Surrogate-model predictions

Compound  Symmetry  System  Method  Remark  Result
zirconia (ZrO2)  P42/nmc, no. 137  diffusion of the Si_Zr-V_Zr complex, tetragonal, charge state -4  estimated r2SCAN meta-GGA  -  migration barrier 3.37 eV
2H-molybdenum disulfide  -  scandium-niobium pair (Sc_Mo–Nb_Mo)  ML-HSE06 hybrid DFT  -  binding energy E_b (E_F at the VBM, energy released on pairing) -0.14 eV
anatase titanium dioxide  -  calcium-arsenic pair (Ca_Ti–As_Ti)  estimated HSE06 hybrid DFT  -  binding energy E_b ((As_Ti–Ca_Ti)′ formed from As_Ti^• + Ca_Ti′′, energy released on pairing) 0.43 eV
silica (SiO2)  P3221, no. 154  diffusion of the F_O-V_O complex, α-quartz, charge state +3  ML-r2SCAN meta-GGA  -  migration barrier 2.98 eV
wurtzite aluminum nitride  -  vanadium interstitial defect paired with a lanthanum substitutional on aluminum  surrogate HSE06 hybrid DFT  -  binding energy E_b ((La_Al–vanadium_i)^• formed from La_Al^× + vanadium_i^•, energy released on pairing) 0.47 eV
hafnium oxide (HfO2)  Pca21, no. 29  silicon-scandium pair (Si_O–Sc_Hf)  estimated HSE06 hybrid DFT  shallow levels aren't counted  (−/+) CTL above the VBM 3.26 eV
zinc-blende gallium arsenide  F-43m, no. 216  phosphorus-copper pair (P_Ga–Cu_Ga)  ML-estimated HSE06 hybrid DFT  shallow levels aren't counted  (0/+) CTL below the CBM 1.29 eV
silicon carbide (SiC)  F-43m, no. 216  vacancy-mediated vanadium diffusion on the silicon sublattice, 3C, charge state +1  estimated r2SCAN meta-GGA  -  migration barrier 5.85 eV
germanium (Ge)  Fd-3m, no. 227  tantalum hopping between interstitial positions, diamond-cubic, charge state +1  ML-estimated r2SCAN meta-GGA  -  migration barrier 1.56 eV
IGZO (InGaZnO4)  P2/m, no. 10  nitrogen-germanium pair (N_O–Ge_Ga), an ordered alloy  estimated HSE06 hybrid DFT  -  binding energy E_b ((Ge_Ga–N_O)^• formed from Ge_Ga^• + N_O^×, energy released on pairing) -0.02 eV
zinc-blende InP  F-43m  C on P's site next to interstitial Cl  surrogate HSE06 hybrid DFT  -  binding energy E_b (E_F at the CBM, energy released on pairing) 0.04 eV
theta-alumina  -  cobalt-fluorine pair (Co_i–F_O)  ML-estimated HSE06 hybrid DFT  -  binding energy E_b ((F_O–Co_i)′ formed from F_O′ + Co_i^×, energy released on pairing) 1.27 eV